Estimates, from a fitted model

For each compound: ML-estimated melting point [K]; ML-estimated Debye temperature [K]; ML-estimated total thermal conductivity [W/m·K]; ML-estimated shear modulus [gigapascals]; ML-estimated volume per atom [Å³]
YAgF4: 1200, 316, 1.6, 29.2, 13.87
tellurium(II) chloride: 480, 148, 1.2, 8.3, 29.7
SrPd3: 1600, 248, 46, 39.7, 18.41
Cl6Li3Nd: 810, 274, 1.0, 15.2, 21.4
B2PdW2: 2300, 441, 24, 154, 11.11
Gd0.85Sm0.15Mo1.007O0.015: 1500, 210, 10, 33.9, 22.6
caesium selenide: 920, 114, 0.78, 5.8, 44.1
lithium auride: 1100, 202, 90, 22.8, 15.13
Au2Ga2Sr: 1100, 183, 27, 22.1, 21.2
Rb6BiBr9: 810, 123, 0.38, 6.0, 39.0
Cr3PrS6: 1700, 367, 1.7, 47.8, 18.11
Cs3F9Hg4O: 820, 153, 0.63, 12.0, 19.80
Ir2PbSe4: 1400, 191, 1.7, 34.3, 21.2
GeMg2N4Sn: 1800, 571, 17, 77, 12.75
Bi2Ir3SSe: 1300, 188, 2.7, 37.4, 20.4
Fe5O6: 1600, 492, 5.1, 57, 9.94
CuPtSi: 1200, 292, 16, 57, 13.51
In9Os8Pr26: 1200, 179, 0.9, 24.7, 28.3
Au3Hf: 1800, 221, 36, 54, 17.57
Dy26Os8Al9: 1400, 221, 1.2, 35.7, 24.0
AgInO16P4Ru2: 1200, 421, 2.9, 40.5, 12.63
HgIr2S4: 1600, 225, 5.1, 40.7, 18.71
Al2HoTi: 1600, 391, 25, 57, 19.35
Al15S22: 1400, 515, 4.2, 54, 17.23
Co2SnTa: 1700, 326, 18, 78, 14.40
BaGeSe4: 1100, 179, 0.8, 12.9, 30.2
Br9Rb3Y2: 980, 141, 0.63, 7.5, 35.5
Br33Cs9P2Sb6: 780, 122, 0.30, 6.5, 36.9
AgFe: 1300, 276, 52, 42.1, 14.88
KReSe4: 870, 139, 1.3, 8.0, 28.3
F: 78, 157, 2.3, 3.52, 15.15
Ge4Ni5: 1200, 381, 16, 65, 12.95